# ML estimates for real and hypothetical materials (not calculations)

* RuSi(110) with a K(110) overlayer: ML-r2SCAN+rVV10 (remark: this method failed a lab check) work of separation 1.2 J/m²
* IrO2(110) with a W(110) overlayer: ML-r2SCAN+rVV10 (remark: this method failed a lab check) work of separation 4.1 J/m²
* rutile-structured SiO2(110) with a CuZn(110) overlayer: ML-r2SCAN+rVV10 (remark: this method failed a lab check) work of separation 0.8 J/m²
* Al-ended V2AlC(0001) with an Al3Sc(111) overlayer: ML-r2SCAN+rVV10 (remark: this method failed a lab check) work of separation 2.5 J/m²
* Ru(0001) on Ni2B(101) (CuAl2 structure): ML-r2SCAN+rVV10 (remark: this method failed a lab check) work of separation 4.8 J/m²
* CuPd(110) on Al-ended LiAlO2(101) (γ-LiAlO2 structure): ML-r2SCAN+rVV10 (remark: this method failed a lab check) work of separation 1.4 J/m²
* ZrC(110) with a Pb(111) overlayer: ML-r2SCAN+rVV10 (remark: this method failed a lab check) work of separation 2.3 J/m²
* polar orthorhombic hafnia-structured ZrO2(100) with a CuZn(110) overlayer: ML-r2SCAN+rVV10 (remark: this method failed a lab check) work of separation 0.9 J/m²
* Ir(111) on GaN(11−20) (wurtzite structure): ML-r2SCAN+rVV10 (remark: this method failed a lab check) work of separation 2.3 J/m²
* IrO2(110) with a Ni(001) overlayer: ML-r2SCAN+rVV10 (remark: this method failed a lab check) work of separation 3.1 J/m²
* ZrC(110) with a Ta(110) overlayer: ML-r2SCAN+rVV10 (remark: this method failed a lab check) work of separation 4.9 J/m²
* VC(001) with a Cu(111) overlayer: ML-r2SCAN+rVV10 (remark: this method failed a lab check) work of separation 2.4 J/m²
* TaC(001) with a Pb(111) overlayer: ML-r2SCAN+rVV10 (remark: this method failed a lab check) work of separation 1.0 J/m²
* Ti-ended Ti5Si3(10−11) with an Au(111) overlayer: ML-r2SCAN+rVV10 (remark: this method failed a lab check) work of separation 3.3 J/m²
* TiSi(210) with a Cr(110) overlayer: ML-r2SCAN+rVV10 (remark: this method failed a lab check) work of separation 3.7 J/m²
* B-ended ReB2(0001) with a Zr(0001) overlayer: ML-r2SCAN+rVV10 (remark: this method failed a lab check) work of separation 5.0 J/m²
* Mo5Si3(101) with a RuAl(110) overlayer: ML-r2SCAN+rVV10 (remark: this method failed a lab check) work of separation 4.3 J/m²
* YB6(111) with a Cr(110) overlayer: ML-r2SCAN+rVV10 (remark: this method failed a lab check) work of separation 3.2 J/m²
* NiSi2(110) with a Ni(111) overlayer: ML-r2SCAN+rVV10 (remark: this method failed a lab check) work of separation 4.0 J/m²
* Sn-ended SrSnO3(010) with an Al(111) overlayer: ML-r2SCAN+rVV10 (remark: this method failed a lab check) work of separation 2.2 J/m²
* N-ended Ta2N(11−21) with a Ca(001) overlayer: ML-r2SCAN+rVV10 (remark: this method failed a lab check) work of separation 1.8 J/m²
* NaTaO3(001) with a Sn(100) overlayer: ML-r2SCAN+rVV10 (remark: this method failed a lab check) work of separation 0.5 J/m²
* B-ended ScB2(11−21) with an AgMg(110) overlayer: ML-r2SCAN+rVV10 (remark: this method failed a lab check) work of separation 2.6 J/m²
* In(101) on V-ended V3Si(111) (A15 structure): ML-r2SCAN+rVV10 (remark: this method failed a lab check) work of separation 2.6 J/m²